Compound & Symmetry & System & Theory & Remark & Result \\
\hline
AgSnSbSe$_{3}$ & P2$_{1}$/m & Se antisite on the Ag site, at the defect's most favorable μ limit & ML-r²SCAN+rVV10 with HSE06 band edges & further charges may be stable & formation energy with the Fermi level at midgap 1.0 eV \\
P4$_{1}$32 Mo$_{3}$Al$_{2}$C(100) deposited on F$\bar{4}$3m boron arsenide (110) & - & - & ML-r²SCAN+rVV10 & this method failed a lab check & work of interfacial separation 2.5 J/m2 \\
CuWO3 & P-4 & - & ML-DFT (r2SCAN) & - & ω$_{p}$ 1.6 eV \\
KTaO3/SrHfO3 on LaScO3(001) & - & - & an ML model of a dielectric-dependent hybrid + SOC & this method failed a lab check & conduction band offset E$_{c}$(SrHfO$_{3}$) − E$_{c}$(KTaO$_{3}$) 2.4 eV \\